Calculated results with some random noise added

| Formula | Space group | Case | Method | Remark | Result |
|---|---|---|---|---|---|
| wurtzite gallium nitride | P63mc, hexagonal | Sc_Ga–B_Ga | approximate HSE06 hybrid DFT | - | ε(+/0) − Ev -0.08 eV |
| low quartz (silica) | - | N_O–C_O | approximate HSE06 hybrid DFT | C_O–N_O(-1) has rearranged away from the named sites; C_O–N_O(-1) may not be converged; C_O–N_O(-3) may not be converged | ε(-/3-) − Ev 6.41 eV |
| 4H-silicon carbide | - | F_i–Sc_Si | approximate HSE06 hybrid DFT | - | ε(0/2-) − Ev 1.47 eV |
| h-BN | P63/mmc | Mg on B's site next to Si on B's site | approximate HSE06 hybrid DFT | - | ε(2+/+) − Ev -0.06 eV |
| β-silicon nitride | P63/m, hexagonal | O_i–Al_Si | approximate HSE06 hybrid DFT | the host may rearrange around Al_Si–O_i(-3) | ε(-/3-) − Ev 2.98 eV |